Surrogate-model predictions

SrPd2(111) (Fd-3m) covered by Ti3Se4(10-10) (P6_3/m) by ML-r2SCAN+rVV10 => ideal work of separation (W_sep) 1.72 J/m^2
ZrOS(100) (P2_13) covered by Ni(100) (Fm-3m) by ML-r2SCAN+rVV10 (remark: this method failed a lab check: work of separation) => ideal work of separation (W_sep) 2.77 J/m^2
RbLaO2(0001) (R-3m) covered by GaP(110) (F-43m) by ML-r2SCAN+rVV10 => ideal work of separation (W_sep) 0.28 J/m^2
LiBr(100) (Fm-3m) covered by BaSnO3(100) (Pm-3m) by ML-r2SCAN+rVV10 => ideal work of separation (W_sep) 0.9 J/m^2
KLaO2(0001) (R-3m) covered by NiSi(001) (Pnma) by ML-r2SCAN+rVV10 (remark: this method failed a lab check: work of separation) => ideal work of separation (W_sep) 0.48 J/m^2
Im-3m V(100) on P4/mcc NbTe4(100) by ML-r2SCAN+rVV10 => ideal work of separation (W_sep) 2.58 J/m^2
Li(110) (Im-3m) covered by Mo3Ga(100) (Pm-3n) by ML-r2SCAN+rVV10 => ideal work of separation (W_sep) 2.17 J/m^2
NaLuS2(10-14) (R-3m) covered by NbGa3(101) (I4/mmm) by ML-r2SCAN+rVV10 (remark: this method failed a lab check: work of separation) => ideal work of separation (W_sep) 0.88 J/m^2
TaAs(001) (I4_1md) covered by Ti5Se4(100) (I4/m) by ML-r2SCAN+rVV10 => ideal work of separation (W_sep) 1.92 J/m^2
P63/mmc V2AlC(0001) on Pm-3m FeCo(110) by ML-r2SCAN+rVV10 => ideal work of separation (W_sep) 5.44 J/m^2
P63/mcm Ti5Si3(10-11) on R-3m CaCN2(01-12) by ML-r2SCAN+rVV10 (remark: this method failed a lab check: work of separation) => ideal work of separation (W_sep) 1.31 J/m^2
TiSi2(001) (C49 structure)–CoAl(110) interface by ML-r2SCAN+rVV10 (remark: this method has passed no lab check, and failed one on pairs that react) => separation work 3.44 J/m^2